| Crystal | Symmetry | Method | Reflectivity at 450 nm [%] |
|---|---|---|---|
| Cu3Te2S | P3m1 | ML-r²SCAN+rVV10 | 21.0 |
| YSi6Se8 | R-3 | ML-r²SCAN | 33.8 |
| Y2Re3Pd6 | C2/c | ML-r²SCAN | 54.0 |
| Hf5TiSi5Bi | R-3m | ML-r²SCAN | 47.8 |
| TaAg5 | Cmmm | ML-r²SCAN | 55.6 |
| Sc4Pd3Ga16 | I4/mmm | ML-r²SCAN | 60.3 |
| FeGe2Ir | P4/mmm | ML-r²SCAN | 51.3 |
| Zr4Ni7Ge6 | Im-3m | ML-r²SCAN | 46.6 |
| La2Ag9Zn3 | P1 | ML-r²SCAN | 58.8 |
| Sr3Y5AlAs4Au6 | C2/m | ML-r²SCAN | 39.6 |
| Ba3Ga2Sb4 | C2/m | ML-r²SCAN+rVV10 | 43.6 |
| CaMg2CuAu4 | R-3m | ML-r²SCAN | 67.9 |
| HfIn3 | P4/mmm | ML-r²SCAN | 59.3 |
| Ca2AuZn16 | R3m | ML-r²SCAN | 69.3 |
| Sr7CaIn4Cu7 | Cm | ML-r²SCAN+rVV10 | 51.0 |
| Ti3Al2 | P4_2/mnm | ML-r²SCAN | 49.1 |
| Co3RuGa2 | P4/mmm | ML-r²SCAN | 53.1 |
| Y4InGaC2 | P-6m2 | ML-r²SCAN | 37.5 |
| YRh4Ge6 | Cmmm | ML-r²SCAN | 49.3 |
| MnCu8 | I4/mmm | ML-r²SCAN+rVV10 | 57.1 |
| CaGa2Al | C2/m | ML-r²SCAN | 61.0 |
| La2RhGe2 | C2/m | ML-r²SCAN | 44.2 |
| Zr6PtCa2 | P-62m | ML-r²SCAN | 54.3 |
| ZrCa5Sn2 | Immm | ML-r²SCAN | 46.3 |
| Sr5Sc10InSn2 | Imm2 | ML-r²SCAN | 45.6 |
| Zr2RuZn16 | R3m | ML-r²SCAN | 51.8 |
| Ba2Ag2La | C2/m | ML-r²SCAN | 44.4 |
| AlV12InPt5 | P-62m | ML-r²SCAN | 58.2 |
| TaV2B2 | I4/mmm | ML-r²SCAN | 51.4 |
| ZrMn6Cr7C10 | Pm-3m | ML-r²SCAN | 48.4 |
| HfAgB | P-3m1 | ML-r²SCAN | 43.8 |
| Sc6Ag5Ga | P63/mcm | ML-r²SCAN | 38.5 |